Machine-learning estimates, not calculations

| Compound | Case | Method | Result |
|---|---|---|---|
| wurtzite GaN | F on N's site next to S on N's site | estimated HSE06 | complex binding energy with E_F at mid-gap -0.79 eV |
| 4H-SiC | C on Si's site next to interstitial Li | estimated HSE06 | binding energy (positive if they attract) (C_Si(0) + Li_i(-1) → C_Si–Li_i(-1)) 1.36 eV |